Estimates from a network trained on simulations for known or invented materials:

compound & symmetry & functional & hole effective mass [mₑ] \\
\hline
C₁₇H₁₃FV₂ORu & P-1 & ML-r²SCAN+rVV10 & 20.6 \\